| crystal | symmetry | functional | result |
|---|---|---|---|
| Na4MgGe2S6 | C2 | ML-r2SCAN | electronic contribution to the dielectric constant from r2SCAN 4.36 |
| Dy3ZnCrS7 | P63 | ML-r²SCAN and HSE06 | optical dielectric constant 6.75 |
| Tl$_2$PbCuC$_6$O$_{12}$ | Fmmm | ML-HSE06 | optical dielectric constant 3.23 |
| Sr3VO5 | P4/nbm | ML-r²SCAN+U and HSE06 | optical dielectric constant 3.65 |